Crystal; Symmetry; Case; Functional; Remark; Result
monoclinic bismuth niobium selenide BiNb2Se4; C2/m, #12; (100)-oriented surface; ML-DFT-r2SCAN; -; WF 4.39 eV
Ge4SeS3; P-1; Sb on Ge's site; ML-r²SCAN+rVV10 with HSE06 band edges; further charges may be stable; (0/1−) charge transition level above the VBM 1.22 eV
ω-hafnium; -; dilute limit of Nb doping; ML-DFT-r2SCAN; -; enthalpy of solution from the pure element 0.62 eV
monoclinic calcium copper germanide Ca2CuGe2; C2/m, #12; -; ML-DFT-r2SCAN; -; ρ(300 K) 32.0 μΩ cm
Mg2SiTe4; P2/m; -; ML-DFT-r2SCAN; without LO-TO splitting; highest-frequency Γ mode without LO–TO splitting 339 cm-1
Ba4W2TcO12; R-3m; -; ML-DFT-HSE06; -; formation energy from the elements -2.56 eV atom⁻¹
GaP (100) covered by As2Te3 (001); -; -; ML-r²SCAN+rVV10 with HSE06 band edges; -; barrier height for holes going from the film to the substrate 0.29 eV
ZnMg2S3; P1; -; ML-DFT-r2SCAN; -; low-frequency dielectric constant 7.1
cubic terbium nickel phosphide TbNiP; F-43m, #216; -; ML-DFT-r2SCAN; -; rigidity modulus 59 GPa
Rh dissolved in Ni at 700 K; -; -; ML-DFT-r2SCAN; -; free energy of grain boundary segregation -0.25 eV
Ca2US5; P2/c; -; ML-HSE06+D3; -; predicted bandgap 1.93 eV
ScPd9Ge2; P4/mmm; -; ML-DFT-r2SCAN; -; rigidity modulus 57 GPa